Surrogate-model predictions:

Task: estimate the ML-r²SCAN and r²SCAN+rVV10 result for SbCu2TaSe4 (P-42m, No. 111).
Answer: ε_inf 7.76

Task: estimate the ML-HSE06 result for LiAsTe2 (Cc, No. 9).
Answer: ε_inf 14.8

Task: estimate the ML-HSE06 result for Cs2LiYBr6 (Fm-3m, No. 225).
Answer: ε_inf 3.11

Task: estimate the ML-r²SCAN result for Sc5O7(OH) (Pbca, No. 61).
Answer: ε_inf 4.13

Q: What does ML-HSE06 give for HfCoRuAl (F-43m)?
A: The ε_inf is 26.6.

Task: estimate the ML-HSEsol result for Sr2HgTe3 (Cc, No. 9).
Answer: ε_inf 6.74

Q: What does ML-r²SCAN give for HfTa2O7 (Pna21, No. 33)?
A: The electronic dielectric permittivity εel (r2SCAN meta-GGA) is 4.83.

Q: What does ML-r²SCAN+U and HSE06 give for Rb3CoF6 (C2/m, No. 12)?
A: The ε_inf is 2.14.

Q: What does ML-r²SCAN give for BiMgO3 (P21, No. 4)?
A: The electronic dielectric permittivity εel (r2SCAN meta-GGA) is 5.24.

Task: estimate the ML-r²SCAN result for Nd2GeO5 (P21/c).
Answer: ε_inf 3.78

Q: What does ML-r²SCAN give for SnTc2O8 (P-3)?
A: The ε_inf is 4.32.

Q: What does ML-r²SCAN and HSE06 give for Rb3Sc(AsO4)2 (P-3m1)?
A: The ε_inf is 2.84.